Formula & Functional & Remark & Estimated Tauc gap [eV] \\
\hline
amorphous GeTe₂Se & ML-r2SCAN with HSE06's shift & a learned potential made the glass; this method failed a lab check & 0.83 \\
amorphous Mn68S32 oxide & ML-r2SCAN with HSE06's shift & a learned potential made the glass; this method failed a lab check & 3.69 \\
amorphous Y–Zr–Ti–O (29.4 at.% Y, 5.4 at.% Zr, 3.4 at.% Ti and 61.8 at.% O) & ML-r2SCAN with HSE06's shift & a learned potential made the glass; this method failed a lab check & 4.67 \\
amorphous GeSeS (atomic ratio Ge:Se:S = 17:76:7) & ML-r2SCAN with HSE06's shift & a learned potential made the glass; this method failed a lab check & 1.73 \\
amorphous Al92Zr8 oxide & ML-r2SCAN with HSE06's shift & a learned potential made the glass; this method failed a lab check & 5.69 \\
amorphous W–Ti–O (14.5 at.% W, 14 at.% Ti and 71.5 at.% O) & ML-r2SCAN with HSE06's shift & a learned potential made the glass; this method failed a lab check & 4.03 \\
amorphous Ge–Ti–Te–Si–O (17 at.% Ge, 8 at.% Ti, 6 at.% Te, 2.3 at.% Si and 66.7 at.% O) & ML-r2SCAN with HSE06's shift & a learned potential made the glass; this method failed a lab check & 4.30 \\
amorphous Ta–Ge–O (16.5 at.% Ta, 14.1 at.% Ge and 69.4 at.% O) & ML-r2SCAN with HSE06's shift & a learned potential made the glass; this method failed a lab check & 4.97 \\
amorphous In40Te6Se54 & ML-r2SCAN with HSE06's shift & a learned potential made the glass; this method failed a lab check & 1.15 \\
amorphous Si56Ca28Y16 oxide & ML-r2SCAN with HSE06's shift & a learned potential made the glass; this method failed a lab check & 6.46 \\
amorphous Zr–Ta–O (20.8 at.% Zr, 10.7 at.% Ta and 68.5 at.% O) & ML-r2SCAN with HSE06's shift & a learned potential made the glass; this method failed a lab check & 4.84 \\
amorphous Ge55W25Ti14Bi6 oxide & ML-r2SCAN with HSE06's shift & a learned potential made the glass; this method failed a lab check & 4.36 \\